{"formula": "Rb4Ta2Ga11", "sg": "Pca21", "xc": "ML-r²SCAN+rVV10", "cohesive energy with SOC [eV/atom]": 3.20}
{"formula": "triclinic Rb2Mo4O13", "sg": "P-1", "xc": "ML-r²SCAN shifted to the HSE06 gap", "zero-frequency electronic refractive index": 2.00}
{"formula": "monoclinic PdSiO4", "sg": "P2/c", "xc": "ML-r²SCAN", "E [GPa]": 328}
{"formula": "Sr4Ce3Ga5GeI4", "sg": "C2/m", "xc": "ML-r²SCAN", "interband contribution to ε2 at 3 eV": 8.2}
{"formula": "tetragonal MgPd5Al4", "sg": "P4/mmm", "xc": "ML-r²SCAN", "λ at the reflectance dip [nm]": 457}
{"formula": "trigonal RbCsPdF6", "sg": "P312", "xc": "ML-r²SCAN + SOC", "conduction band spin-splitting energy [meV]": 3.4}
{"formula": "orthorhombic RaBe3Au8S16", "sg": "Pmn2_1", "case": "evaluated at temperature T = 300 K", "xc": "ML-r²SCAN", "wavenumber below which vibrational modes carry 90% of the heat current [1/cm]": 100}
{"formula": "Na2SrSi3Se4S4", "sg": "P21/c", "case": "at 300 K", "xc": "ML-r²SCAN", "coherence contribution to lattice thermal conductivity in percent": 44.6}
{"formula": "orthorhombic Sr2ZnGa10Ir3", "sg": "Immm", "xc": "ML-r²SCAN", "unscreened Drude ħω_p [eV]": 3.73}
{"formula": "orthorhombic AtI", "sg": "Cmcm", "xc": "ML-HSE", "estimated min. direct gap (incl. SOC) [eV]": 1.56}
{"formula": "tetragonal Y5B3", "sg": "I4/mcm", "xc": "ML-r²SCAN", "bulk modulus [GPa]": 64}
{"formula": "rhombohedral Rb3K3HgF8", "sg": "R-3m", "xc": "ML-r²SCAN", "vib. free energy (200 K) [meV/atom]": 1.5}
{"formula": "hexagonal Tl2FeBO6", "sg": "P6_3/mmc", "xc": "ML-r²SCAN, of the electrons alone, at long wavelengths", "RI": 2.42}
{"formula": "orthorhombic Nb2Ag5Cu", "sg": "Pbam", "xc": "ML-r²SCAN", "interband contribution to ε2 at 0.75 eV": 57}
{"formula": "tetragonal PbCu4WO(PO4)4", "sg": "P42_12", "case": "evaluated at temperature T = 300 K", "xc": "ML-r²SCAN", "lattice thermal conductivity along [001] [W m⁻¹ K⁻¹]": 1.10}
{"formula": "orthorhombic Sr2NiRh2", "sg": "Cmmm", "xc": "ML-r²SCAN", "ρλ figure of merit along the worst transport axis [×10⁻¹⁶ Ω m²]": 77}